This document contains no calculations or measurements, only machine-learned estimates of what each named method would give. Some random noise has been added.

The entry for zinc occupying one Si site located at the Si(110)/Ti2Pd boundary (remark: an idealized interface) records the surrogate DFT (r2SCAN) segregation energy (energy change on moving the dopant from inside the semiconductor to its most stable interface site) as -2.0 eV.
In the surrogate r2SCAN+rVV10 description of NiAl(110) in contact with ZrC(001) across an interface containing sulfur at 7.5 atoms per nm² (remark: this method has passed no lab check, and failed one on pairs that react), the work of separation (relaxed, with the impurity staying on whichever surface gives the lower energy) is about 0.64 J/m².
Based on surrogate hybrid DFT (HSE06), the pairing energy for neutral defects (energy cost of separating the pair) for the Zr–Ta complex (Zr_Ge–Taᵢ) in diamond-cubic Ge (Fd-3m) is estimated at 2.1 eV.
Surrogate r2SCAN+rVV10 predicts the relaxed separation energy per unit area for an overlayer of Pd(111) on TiN(001) with nitrogen at 6.7 atoms per nm² at the buried interface (remark: this method has passed no lab check, and failed one on pairs that react) to be 2.06 J/m².
Note that the surrogate hybrid DFT (HSE06) vacancy-dopant cluster binding energy (amount by which the neutral cluster lies below all its isolated neutral parts) for a vacancy whose nearest neighbours include two P and one Al in diamond cubic silicon (Fd3̄m, no. 227) is about 5.0 eV.
When an extra palladium atom between lattice sites at the interface of Fe on Ge(110) (remark: an idealized interface) is treated with surrogate DFT (r2SCAN), the solute segregation energy (energy with the dopant at its preferred interface site less that with it in the semiconductor) is -1.6 eV.
Applied to bixbyite-structured In2O3(110) covered first with sulfur at 4.1 atoms per nm² and then with Ta(110) (remark: not checked against measurements), surrogate DFT (r2SCAN) gives the interfacial work of separation (both surfaces relaxed, impurity retained by the one that binds it more strongly) as about 1.4 J/m².
In the case of one tellurium atom in place of a host Si atom at the Si(110) face beneath a layer of MoN (remark: an idealized interface), the best-site segregation energy from surrogate DFT (r2SCAN) is -0.8 eV.
Here the E<sub>bind</sub> (neutral pair from neutral constituents, energy cost of separating the pair) for the (S<sub>i</sub>–Cr<sub>Ga</sub>) defect complex in beta-Ga<sub>2</sub>O<sub>3</sub> is given by surrogate hybrid DFT (HSE06) as about 1.37 eV.
Checked the surrogate hybrid DFT (HSE06) binding energy (positive if they attract) (between neutral defects) for an O-on-Si substitution complexed with a Ca-on-Si substitution in zinc-blende Si<sub>0.5</sub>Ge<sub>0.5</sub> (an ordered alloy) and got about 2.35 eV.
For an iron–scandium defect pair (Fe_i–Sc_i) in cubic Sc2O3, the surrogate hybrid DFT (HSE06) binding energy (positive if they attract) (between neutral defects) is -0.25 eV.
Based on surrogate DFT (r2SCAN), the segregation energy (dopant energy at the best interface site minus that inside the semiconductor) for a substitutional silicon atom at the Sr (fcc)/Ge(100) interface (remark: an idealized interface) is estimated at 0.2 eV.
Applied to V(110)/YOF(0001) with a sheet density of 1.0e15 hydrogen atoms per cm² between film and substrate (remark: not checked against measurements), surrogate DFT (r2SCAN) gives the relaxed work of adhesion as 0.16 J/m².
Surrogate r2SCAN+rVV10 puts the relaxed work of adhesion for SnO2(101) coated with Pt(111), with a sheet density of 6.4e14 nitrogen atoms per cm² at the boundary (remark: this method failed a lab check: a work of adhesion's change between two substrates) at about 0.5 J/m².
